Estimated by a model fitted to DFT

crystal & symmetry & system & theory & remark & result \\
\hline
wurtzite AlN & P63mc & Mo atom occupying an Al site next to a Nb atom occupying an Al site & ML-HSE06 & - & pair binding energy (Mo_Al(-1) + Nb_Al(0) → Mo_Al–Nb_Al(-1)) 1.15 eV \\
θ-Al2O3 & - & substitutional S on the O site directly beside one C atom in place of a host O atom & surrogate HSE06 & - & reaction energy gain for C_O(+4) + S_O(0) → C_O–S_O(+4) 1.39 eV \\
4H-SiC & P63mc & complex of F at a C site and a Cr interstitial & estimated HSE06 & shallow levels aren't counted & position of the +2/+1 level above the VBM 1.36 eV \\
2H-MoS2 & P63/mmc & F-on-S substitution adjacent to Be at an interstitial site & ML-HSE06 & shallow levels aren't counted & CBM-referenced depth of ε(+1/0) 0.19 eV \\
monoclinic ZrO2 & - & first-neighbour pair formed by the O interstitial and Cu occupying one Zr site & ML-predicted HSE06 & - & complex binding energy for total charge -2 0.75 eV \\
wurtzite GaN & - & rhenium at a gallium site beside a F_N substitution & ML-predicted HSE06 & - & defect-pair binding energy for F_N(+2) + Re_Ga(+3) → F_N–Re_Ga(+5) -2.73 eV \\
α-quartz SiO2 & - & complex of a magnesium atom occupying a silicon site and a Na_i interstitial & ML-predicted HSE06 & - & complex binding energy with E_F at mid-gap 2.6 eV \\
zinc-blende SiGe & - & first-neighbour pair formed by an interstitial O atom and the Na_i defect, an ordered alloy & ML-HSE06 & - & binding energy at E_F = the conduction band's bottom 0.33 eV \\
wurtzite ZnO & - & Cu on Zn's site next to Cu on Zn's site & estimated HSE06 & shallow levels aren't counted & thermodynamic +1/0 level above the valence band 0.23 eV \\
silicon & - & Nb substituting for Si as a nearest neighbour of the Bi-on-Si substitution & surrogate HSE06 & shallow levels aren't counted & transition level below conduction band (+2/+1) 0.61 eV \\
sphalerite (ZnS) & - & nearest-neighbor pair of an oxygen interstitial and an Ag_Zn substitution & surrogate HSE06 & - & fixed-charge binding energy for Ag_Zn(0) + O_i(0) → Ag_Zn–O_i(0) 0.46 eV \\
diamond (C) & - & Mn_i defect in the first coordination shell of P at a site normally held by C & ML-estimated HSE06 & - & binding energy, neutral complex from neutral partners 2.43 eV \\
hexagonal La2O3 & - & substitutional Zn on the La site in the first coordination shell of the I_O substitutional defect & ML-estimated HSE06 & - & pair binding energy (I_O(+3) + Zn_La(-1) → I_O–Zn_La(+2)) 2.15 eV \\
zinc-blende AlAs & - & Sr on the Al sublattice as a nearest neighbour of a single Al vacancy & ML-predicted HSE06 & shallow levels aren't counted & ε(-2/-3) above the valence band maximum 1.5 eV \\
monoclinic HfO2 & - & single Mo atom replacing Hf with Ta at a site normally held by Hf as its nearest neighbour & estimated HSE06 & - & pair binding energy for a Fermi level at the conduction band's bottom -0.2 eV \\
InGaZnO4 & P2/m & K on the Ga sublattice next to the Zn monovacancy, an ordered alloy & ML-HSE06 & - & complex binding energy for total charge -3 0.36 eV \\
rutile GeO2 & - & 1NN complex of S on the O sublattice with Fe at an interstitial site & ML-HSE06 & - & binding energy (positive if they attract) (S_O(+2) + Fe_i(+3) → S_O–Fe_i(+5)) -0.92 eV \\
MgO & Fm-3m & F on O's site next to Y on Mg's site & ML-predicted HSE06 & - & binding energy of the pair in charge state +1 0.19 eV \\
zinc-blende CdTe & - & Co(i) [+2] & ML-predicted r2SCAN & - & long-range migration barrier 0.59 eV \\
Hf0.5Zr0.5O2 in hafnia's polar orthorhombic form, with Hf and Zr in alternate (001) planes & - & complex of the Ti-on-Zr substitution and substitutional As on the O site at nearest-neighbour separation & estimated HSE06 & shallow levels aren't counted & +7/+5 ionization level above the VBM 1.05 eV \\
bixbyite Sc2O3 & - & Cu_Sc-F_O complex & ML-predicted HSE06 & - & binding energy (positive if they attract) (Cu_Sc(-2) + F_O(+1) → Cu_Sc–F_O(-1)) 1.13 eV \\
wurtzite BeO & P63mc & O vacancy beside a Hf atom occupying a Be site & ML-HSE06 & - & energy gain upon Hf_Be(+1) + v_O(0) → Hf_Be–v_O(+1) 3.35 eV \\
germanium & - & one Br atom in place of a host Ge atom immediately neighbouring one C atom in place of a host Ge atom & ML-estimated HSE06 & - & binding energy at E_F = mid-gap 0.75 eV \\
GaSb & F-43m & yttrium migration by the interstitial mechanism, zinc-blende, charge +3 & estimated HSE06 & - & migration barrier 1.46 eV \\
2H-WSe2 & - & vacancy on the W sublattice in the first coordination shell of substitutional Mg on the W site & ML-estimated HSE06 & shallow levels aren't counted & thermodynamic charge transition level (-2/-3) from the valence band 1.25 eV \\
β-Ga2O3 & C2/m & La at a site normally held by Ga adjacent to a single Ga interstitial & ML-HSE06 & - & binding energy (positive if they attract) (La_Ga(0) + Ga_i(+3) → La_Ga–Ga_i(+3)) 0.37 eV \\
rutile TiO2 & - & C at an interstitial site next to Mo on the Ti sublattice & ML-HSE06 & - & fixed-charge binding energy (q = +6) -0.24 eV \\
cubic BN & - & Sn on the B site beside In replacing a B atom & estimated HSE06 & - & reaction energy gain for In_B(0) + Sn_B(-1) → In_B–Sn_B(-1) 0.22 eV \\
fluorite CeO2 & - & interstitial Mn next to interstitial Na & estimated HSE06 & - & binding energy (positive if they attract) (between neutral defects) 0.65 eV \\
zinc-blende InP & - & H_i defect adjacent to the Mo_In substitutional defect & ML-predicted HSE06 & - & binding energy (positive if they attract) (Mo_In(+1) + H_i(+1) → Mo_In–H_i(+2)) 0.27 eV \\